Machine-learning estimates, not calculations

{"compound": "Fm-3m NbC(100) on Fm-3m RbI(100)", "method": "ML-predicted r2SCAN+rVV10", "remark": "this method failed a lab check: work of separation", "work of separation W_sep [J m⁻²]": 0.35}
{"compound": "rhombohedral MgB9N (0001) covered by hexagonal Ti2GaC (0001)", "method": "ML-predicted r2SCAN+rVV10", "remark": "this method failed a lab check: work of separation", "work of separation W_sep [J m⁻²]": 3.69}
{"compound": "tetragonal NbPd3 (001) covered by fcc Pt (100)", "method": "ML-predicted r2SCAN+rVV10", "work of separation W_sep [J m⁻²]": 6.7}
{"compound": "trigonal Sc2C (0001) covered by cubic FeNi3 (111)", "method": "ML-predicted r2SCAN+rVV10", "work of separation W_sep [J m⁻²]": 3.9}
{"compound": "rock-salt MgO (100) covered by WC-type ZrTe (11-20)", "method": "ML-predicted r2SCAN+rVV10", "remark": "this method failed a lab check: work of separation", "work of separation W_sep [J m⁻²]": 0.36}
{"compound": "monoclinic XeF3 (11-1) covered by cubic TaN (100)", "method": "ML-predicted r2SCAN+rVV10", "remark": "this method failed a lab check: work of separation", "work of separation W_sep [J m⁻²]": 4.93}
{"compound": "pyrite-type PdAs2 (100) covered by fcc Au (100)", "method": "ML-predicted r2SCAN+rVV10", "work of separation W_sep [J m⁻²]": 2.02}
{"compound": "body-centered tetragonal In (110) covered by cubic TmAu (111)", "method": "ML-predicted r2SCAN+rVV10", "work of separation W_sep [J m⁻²]": 2.05}
{"compound": "tetragonal NbP (103) covered by delafossite PtCoO2 (0001)", "method": "ML-predicted r2SCAN+rVV10", "work of separation W_sep [J m⁻²]": 5.08}
{"compound": "P213 RhSi(110) on Cmcm BaPd(010)", "method": "ML-predicted r2SCAN+rVV10", "work of separation W_sep [J m⁻²]": 1.9}
{"compound": "hexagonal Co (0001) covered by L12 ThRh3 (111)", "method": "ML-predicted r2SCAN+rVV10", "work of separation W_sep [J m⁻²]": 3.74}
{"compound": "cubic BP (111)B covered by trigonal SnS2 (0001)", "method": "ML-predicted r2SCAN+rVV10", "work of separation W_sep [J m⁻²]": 0.66}
{"compound": "orthorhombic Bi2GeO5 (100) covered by chalcopyrite MgGeP2 (100)", "method": "ML-predicted r2SCAN+rVV10", "work of separation W_sep [J m⁻²]": 1.53}
{"compound": "hexagonal Ru (0001) covered by cubic Laves phase PrPt2 (110)", "method": "ML-predicted r2SCAN+rVV10", "work of separation W_sep [J m⁻²]": 3.68}
{"compound": "Fd-3m YRh2(111) on R-3m CdCN2(01-12)", "method": "ML-predicted r2SCAN+rVV10", "remark": "this method failed a lab check: work of separation", "work of separation W_sep [J m⁻²]": 1.64}
{"compound": "hexagonal Tc (10-10) covered by Chevrel-phase Mo3Te4 (10-11)", "method": "ML-predicted r2SCAN+rVV10", "work of separation W_sep [J m⁻²]": 2.07}